Machine-learning estimates, not calculations

At the surrogate r2SCAN+rVV10 level, TaN (10-10) [P-6m2] on BaSe (100) (remark: this method failed a lab check: work of separation) shows a work of separation per unit area of 0.67 J/m^2.

At the surrogate r2SCAN+rVV10 level, P-62m CaAgAs(10-10) on P-3m1 MgAl2C2(0001) shows a work of separation per unit area of 1.29 J/m^2.

According to surrogate r2SCAN+rVV10, Ni3B (011) on TaN (10-11) [P-62m] has a work of separation per unit area of 3.72 J/m^2.

According to surrogate r2SCAN+rVV10, YPd3 (100) on Au (100) has a work of separation per unit area of 3.59 J/m^2.

At the surrogate r2SCAN+rVV10 level, Pm-3m YbIn(100) on P42/n Hf3Ge(110) shows a work of separation per unit area of 3.24 J/m^2.

At the surrogate r2SCAN+rVV10 level, HfSe2 (0001) on LaN (100) shows a work of separation per unit area of 0.74 J/m^2.

According to surrogate r2SCAN+rVV10, C2/m TaSb2(001) on Fm-3m ZrO2(111) (remark: this method failed a lab check: work of separation) has a work of separation per unit area of 1.71 J/m^2.

At the surrogate r2SCAN+rVV10 level, HfMo2 (100) on Cu2ZnSnS4 (100) (remark: this method failed a lab check: work of separation) shows a work of separation per unit area of 3.88 J/m^2.

According to surrogate r2SCAN+rVV10, Cu3Sn (021) on Sn (110) has a work of separation per unit area of 1.52 J/m^2.

According to surrogate r2SCAN+rVV10, C2/m Pt3Si(110) on P63/mmc Ti(10-10) has a work of separation per unit area of 5.32 J/m^2.

According to surrogate r2SCAN+rVV10, P63/mmc AlTi4N3(0001) on R-3 MnTiO3(0001) (remark: this method failed a lab check: work of separation) has a work of separation per unit area of 3.45 J/m^2.

According to surrogate r2SCAN+rVV10, Be (10-10) on MgF2 (100) (remark: this method failed a lab check: work of separation) has a work of separation per unit area of 0.58 J/m^2.

At the surrogate r2SCAN+rVV10 level, Pm-3m Na3OCl(110) on Fm-3m NaF(100) shows a work of separation per unit area of 0.37 J/m^2.

According to surrogate r2SCAN+rVV10, Ni3Si (100) on Zr2Si (001) has a work of separation per unit area of 4.62 J/m^2.

At the surrogate r2SCAN+rVV10 level, Fm-3m BaF2(111) on Cmc21 Rb2Se3(110) shows a work of separation per unit area of 0.29 J/m^2.

According to surrogate r2SCAN+rVV10, MnAl (001) on BaSnF6 (11-20) (remark: this method failed a lab check: work of separation) has a work of separation per unit area of 1.4 J/m^2.

At the surrogate r2SCAN+rVV10 level, TaGe2 (10-11) on HoRh (110) shows a work of separation per unit area of 2.96 J/m^2.

According to surrogate r2SCAN+rVV10, Nb3Si2 (111) on Ag (111) has a work of separation per unit area of 2.49 J/m^2.

According to surrogate r2SCAN+rVV10, ZnSe (111)B on PbTe (111) has a work of separation per unit area of 0.66 J/m^2.

At the surrogate r2SCAN+rVV10 level, Pb (111) deposited on SiO2 (001) (α-cristobalite type) (remark: this method failed a lab check: a work of adhesion's change between two substrates) shows an interface separation energy of 0.85 J/m^2.

At the surrogate r2SCAN+rVV10 level, Ta3B2 (111) on NiAl (111) shows a work of separation per unit area of 4.76 J/m^2.

According to surrogate r2SCAN+rVV10, RuAl (111) on FeCo (110) has a work of separation per unit area of 4.15 J/m^2.

At the surrogate r2SCAN+rVV10 level, Nb5Se4 (110) on Rh2P (100) shows a work of separation per unit area of 2.68 J/m^2.

According to surrogate r2SCAN+rVV10, I4/m Nb5Se4(110) on I41/amd YSi2(001) has a work of separation per unit area of 1.09 J/m^2.